Estimates from a network trained on simulations for materials that may not exist.

ML-r²SCAN+rVV10 with HSE06 band edges run on Cu₃Au (111) on AlF₃ (011̄2) finished: electron barrier = 2.10 eV
ML-r²SCAN+rVV10 with HSE06 band edges run on Re (0001) on Ca-ended CaTiO₃ (010) finished: electron barrier = 0.72 eV